Neural-network predictions for possibly hypothetical materials (not simulated directly):

When a (102) slab of NaHg2InS4 (space group I-42m) is calculated with ML-r2SCAN+rVV10, the valence band maximum below the vacuum level is 5.9 eV.

When Ti7ZrC8 (space group Fm-3m) is calculated with ML-r²SCAN, the orientation-averaged linear expansion coefficient α(300 K) is 6 10⁻⁶/K.